Estimates, from a fitted model

# ML-estimated bandgap [electron volts]; ML-estimated characteristic Debye temperature [K]; ML-estimated highest zone-center phonon frequency [cm⁻¹]
La₃WCl₂.₉₈F₀.₀₂O₆ is 3.86 321 785
Li₂SiGa₂Te₆ [Cc] is 1.58 185 423
Bi₃As₃S₁₄ is 1.55 197 465
Rb₃YbS₃ is 2.56 181 287
Ir4Se3O4 [Amm2] is 0.79 275 563
TmV₂TbO₈ is 3.54 416 901
AgGa0.4In0.6Te2 is 1.11 167 199
BaPtO₃ (barium platinate) is 1.90 259 617
Hg₂P₃F is 1.31 203 478
Cs₂ZrSc₂S₆ is 2.12 261 415
SrCdSeO [P6₃mc] is 2.44 242 481
EuCu₂Te₂ [Pnma] is 1.30 187 173
AgInSSe₄ is 1.71 167 346
Tl₀.₈In₀.₇Sn₀.₃Se₂ is 1.68 149 232
LiMgAs0.05P0.95 is 2.09 559 379
ZnIn₂Se₂.₇Te₁.₃ is 1.72 195 219